ML estimates for known or invented materials (not simulated directly)

ML-r2SCAN predicts that the Fe_Al–Al_Fe double antisite in Fe4AlSi3 (Im-3m) (charge: 0) has an energy to exchange two nearby atoms of 2.11 eV.
ML-r2SCAN predicts that Sn and V on each other's sites in Y6VCo2SnRh3 (Cm) (charge: 0) has an energy to exchange two nearby atoms of 0.59 eV.
ML-r2SCAN predicts that Sn and Mg on each other's sites in MgFeSn2 (Cmcm) (charge: 0) has an energy to exchange two nearby atoms of 0.68 eV.
ML-r2SCAN predicts that the Sn_S–S_Sn double antisite in Hf2SnS (P63/mmc) (charge: 0) has an energy to exchange two nearby atoms of 1.96 eV.
ML-r²SCAN+rVV10 gives the Mn_Sn–Sn_Mn double antisite in SnMnTe2 (Pm) (charge: 0) an energy to exchange two nearby atoms of 0.23 eV.
ML-r2SCAN gives the Cr_Dy–Dy_Cr double antisite in Dy3CrN4 (R-3m) (charge: 0) an energy to exchange two nearby atoms of 3.07 eV.
ML-r2SCAN predicts that the Y_Zn–Zn_Y double antisite in Y6Zn5Ge (Cmmm) (charge: 0) has an energy to exchange two nearby atoms of 1.84 eV.
ML-r2SCAN gives paired Mg-on-V and V-on-Mg antisites in Mg8VO9 (I4/mmm) (charge: 0) an energy to exchange two nearby atoms of -0.11 eV.
ML-r2SCAN predicts that the Pd_Fe–Fe_Pd double antisite in Fe4NiPd3 (C2/m) (charge: 0) has an energy to exchange two nearby atoms of 0.05 eV.
ML-r²SCAN+rVV10 gives the Be_Sb–Sb_Be double antisite in BaBeSb (P63/mmc) (charge: 0) an energy to exchange two nearby atoms of 2.54 eV.
ML-r²SCAN+rVV10 predicts that As and Zr on each other's sites in ZrAs5 (Cmcm) (charge: 0) has an energy to exchange two nearby atoms of 1.86 eV.
ML-r2SCAN gives the Sc_Sn–Sn_Sc double antisite in ScCu4Sn (F-43m) (charge: 0) an energy to exchange two nearby atoms of 0.27 eV.